Values estimated by a neural network for real and hypothetical materials

Compound	Space group	System	Functional	κL at 100 nm grain size [W/m-K]
MnTe₂O₅	Pbcn	at a temperature of 300 K	ML-r²SCAN+U	1.51